Estimates for ideal, clean interfaces

{"compound": "P-3m1 CaMg2As2(0001) on P63/mmc BN(0001)", "method": "ML-r²SCAN+rVV10", "work of separation [J/m²]": 0.35}
{"compound": "SrSiO3(10-1) covered by Bi2Ru2O7(111)", "method": "ML-r²SCAN+rVV10", "remark": "this method failed a lab check: work of separation", "work of separation [J/m²]": 1.1}
{"compound": "CuGaS2(101) covered by Ti5Al2C3(0001)", "method": "ML-r²SCAN+rVV10", "remark": "this method failed a lab check: work of separation", "work of separation [J/m²]": 3.21}
{"compound": "Cmcm Pd3S(111) on Pm-3m CsBr(110)", "method": "ML-r²SCAN+rVV10", "remark": "this method failed a lab check: work of separation", "work of separation [J/m²]": 0.67}